CuAu2O4 in I41/a, at 300 K by ML-r²SCAN -> isotopically pure lattice thermal conductivity 26.2 W/(m K)
Cs2Ge3S4 in Fmmm by ML-r2SCAN+rVV10 -> electron effective mass 0.69 m_e
C25H31O2Ru in P1 by ML-r2SCAN+rVV10 -> predicted band gap 1.79 eV
amorphous Al0.9Sn0.1O1.55 in contact with 4H-SiC by ML-r2SCAN with hybrid band edges (remark: a learned potential made the glass; this method failed a lab check) -> electron barrier 0.07 eV
C17H10N4O5 in C2/c by ML-r2SCAN+rVV10 -> electron effective mass 7.2 m_e
CsCu2VTe4 in Ama2, v(Cu)^{×} center, Cu-rich by ML-r²SCAN -> formation energy 0.95 eV
glassy Ga18As30Te3Se49 by ML-r2SCAN+D3 (remark: a learned potential made the glass) -> formation energy -0.24 eV/atom
Ru(0001) on MgF2(110) (rutile structure) by ML-r2SCAN+rVV10 (remark: this method failed a lab check) -> work of separation 0.70 J/m²
Cd4Te3Se (1 1 4) in P-4m2 by ML-r2SCAN+rVV10 -> ionization potential 5.64 eV
In5SiSb3Te in P3m1 by ML-r2SCAN+rVV10 -> shear modulus 21.7 GPa
amorphous SiO2/HfO2 stack with an oxide layer whose cations are 75% molybdenum and 25% barium by ML-r²SCAN (remark: a learned potential made the glass; this method failed a lab check; the HfO2 is largely crystalline) -> threshold shift -0.675 V
crystalline AgW/amorphous ZrO2 gate stack by ML-r²SCAN (remark: a learned potential made the glass; this method failed a lab check) -> effective work function 3.84 eV